Estimates from a network trained on simulations for real and hypothetical materials (not first-principles results):

AlHf2Au2N3 in P63/mmc, (10-10) surface
functional: ML-RPBE
adsorption energy of S by RPBE: -1.40 eV

amorphous Si52Ti48 oxide
functional: ML-r²SCAN+rVV10
remark: a learned potential made the glass
Young's modulus: 71 GPa

Al3In on amorphous Al2O3 with 7 O/nm² between them
functional: ML-DFT (r2SCAN)
remark: a learned potential made the glass; this method failed a lab check
effective work function: 3.74 eV

Mo-Sn compound MoSn2 in I4/mmm, #139
functional: ML-DFT (r2SCAN)
mean linear thermal expansion at 300 K: 10.1 ppm/K

amorphous Si0.78La0.21Ti0.01O1.9
functional: ML-DFT (r2SCAN)
remark: a learned potential made the glass
estimated gap with tail states: 4.34 eV

indium aluminum antimonide (In3AlSb4) in P-43m, #215, interstitial In diffusion, ion charge: 3, path: the easiest
functional: ML-r²SCAN+rVV10 on a learned potential's paths
migration barrier: 0.69 eV

RhSbSe4 in C2/m, #12, (1 0 0) surface plane, from the bulk band edges
functional: ML-r²SCAN+rVV10
ionization potential: 5.65 eV

Pna21 ZnGeN2(010) on F-43m AlSb(110)
functional: ML-r²SCAN+rVV10 with HSE06 band edges
valence offset (film less substrate): -1.61 eV

magnesium germanide (MgGe) in Cmcm, #63
functional: ML-DFT (r2SCAN)
mean linear thermal expansion at 300 K: 18.9 ppm/K

Cs4RhO4 in I4/m
functional: ML-DFT (r2SCAN)
hole mass: 21.0 m_e

potassium gallium fluoride (KGa4F13) in I-4, #82
functional: ML-DFT (r2SCAN)
estimated band gap: 6.16 eV

NiGa on AlGaN2(000-1)
functional: ML-r²SCAN with HSE06 band edges
remark: this method failed a lab check
electron barrier: 1.77 eV

Ba2ZrInSb3S10 in R-3, #148, S vacancy
functional: ML-DD-RSH-CAM
remark: further charges may be stable
transition level above valence band (+1/0): 1.48 eV

hexagonal CdS(11-20) grown on hexagonal AlN(10-10)
functional: ML-r²SCAN+rVV10
remark: this method failed a lab check
work of separation: 1.17 J/m²

MgTe–In0.125Ga0.875As0.8125P0.1875 heterointerface, coherently strained to (001)-oriented GaAs
functional: ML-HSE06+SOC
remark: this method failed a lab check
hole barrier from the first layer into the second: -0.30 eV

amorphous Te0.69Se0.23Ge0.08
functional: ML-r²SCAN+rVV10
remark: a learned potential made the glass
Young's modulus: 17.9 GPa

amorphous In0.9Ti0.1O1.55
functional: ML-r²SCAN+rVV10
remark: a learned potential made the glass
density: 6.63 g/cm³

Co4ZnGe2 in R-3m
functional: ML-DFT (r2SCAN)
bulk modulus: 157 GPa

Os/AlN(000-1) contact
functional: ML-DFT (r2SCAN)
interface energy: 3.48 J/m²

Dy10PaSe13S4 in P4_2/mmc, #131
functional: ML-r²SCAN+rVV10
plasma frequency: 1.03 eV

Pr2NBr2Cl in Ibam, #72
functional: ML-r²SCAN+rVV10
remark: 4f levels left out
estimated band gap: 3.33 eV

SbMo3Te3 in Imma, #74, (0 0 1) surface plane
functional: ML-r²SCAN+rVV10
work function: 4.72 eV

Zr5Sc12Mn5Si10C4 in C2/m, #12
functional: ML-DFT (r2SCAN)
formation energy: -0.77 eV/atom

amorphous Ni51Hf43P6 oxide
functional: ML-DFT (r2SCAN)
remark: a learned potential made the glass
static dielectric constant: 15.2

CsCl-type HoHg(110) grown on hexagonal Mg(10-11), coincidence cell 3
functional: ML-r²SCAN+rVV10
remark: this method failed a lab check
work of separation: 1.71 J/m²

nickel chloride (NiCl2) in R-3m, #166, Cl vacancy diffusion, ion charge: -1, path: the easiest
functional: ML-HSE06 on a learned potential's paths
migration barrier: 1.10 eV

In0.3125Ga0.6875As0.1875Sb0.8125–In0.4375Al0.5625P0.4375Sb0.5625 heterointerface, coherently strained to (001)-oriented In0.75Al0.25As
functional: ML-HSE06+SOC
remark: this method failed a lab check
electron barrier from the first layer into the second: 0.47 eV

Na(110) on LiGaO2(100) (β-NaFeO2 structure)
functional: ML-r²SCAN+rVV10 with HSE06 band edges
electron barrier: 0.89 eV

silver gold aluminum oxide (AgAuAl2O4) in P-6m2, #187, (0001) surface plane, from the bulk band edges
functional: ML-hybrid DFT (HSE06)
ionization potential: 4.07 eV

BaHf2Sc7Co18Sn3 in Imm2, #44
functional: ML-hybrid DFT (HSE06)
estimated band gap: 0.00 eV

amorphous Ga11Ge6Te83
functional: ML-r²SCAN+rVV10
remark: a learned potential made the glass
Young's modulus: 20.7 GPa

Si0.5Ge0.4375Sn0.0625/Si0.3125Ge0.6875 on Si(001)
functional: ML-HSE06+SOC
remark: this method failed a lab check
hole barrier from the first layer into the second: -0.05 eV